Surrogate-model predictions

When SrSn(001) [Cmcm] grown on RbLuO2(0001) [R-3m] is calculated with ML-estimated r²SCAN+rVV10 (remark: this method failed a lab check: work of separation), the work per unit area to separate the interface into two free surfaces is 0.31 J/m². We ran ML-estimated r²SCAN+rVV10 on Ba5Ta4O15(0001) [P-3m1] grown on B6P(0001) [R-3m] and found that its work per unit area to separate the interface into two free surfaces is 0.37 J/m². We ran ML-estimated r²SCAN+rVV10 on ScAlN2(010) [Pmc21] [wurtzite (10-10)] grown on KPrO2(10-14) [R-3m] and found that its work per unit area to separate the interface into two free surfaces is 1.09 J/m². We ran ML-estimated r²SCAN+rVV10 on PrB6(111) [Pm-3m] grown on Pd3Te2(021) [Cmcm] and found that its work per unit area to separate the interface into two free surfaces is 1.69 J/m². When Pm-3m NbRh3(111) on Fd-3m LaRh2(111) is calculated with ML-estimated r²SCAN+rVV10, the work per unit area to separate the interface into two free surfaces is 3.43 J/m². When P-3m1 Tm2O2S(0001) on Fm-3m Cs2TeBr6(111) is calculated with ML-estimated r²SCAN+rVV10, the work per unit area to separate the interface into two free surfaces is 0.33 J/m². We ran ML-estimated r²SCAN+rVV10 on Au(111) [Fm-3m] grown on Ac(111) [Fm-3m] and found that its work per unit area to separate the interface into two free surfaces is 2.77 J/m². We ran ML-estimated r²SCAN+rVV10 on La(0001) [P63/mmc] grown on PtTe(0001) [R-3m] and found that its work per unit area to separate the interface into two free surfaces is 2.16 J/m². When TiC(100) [Fm-3m] grown on Rh2P(110) [Fm-3m] is calculated with ML-estimated r²SCAN+rVV10, the work per unit area to separate the interface into two free surfaces is 2.69 J/m². When TiAl(110) [P4/mmm] grown on PaAs(100) [Fm-3m] is calculated with ML-estimated r²SCAN+rVV10, the work per unit area to separate the interface into two free surfaces is 2.62 J/m². When VNi3(001) [I4/mmm] grown on NiSi3P4(100) [I-42m] is calculated with ML-estimated r²SCAN+rVV10 (remark: this method failed a lab check: work of separation), the work per unit area to separate the interface into two free surfaces is 3.93 J/m². We ran ML-estimated r²SCAN+rVV10 on the Ni(001)/α-cristobalite-structured SiO2(111) interface (remark: this method failed a lab check: a work of adhesion's change between two substrates) and found that its reversible work per unit area to separate the interface into two free surfaces is 1.09 J/m².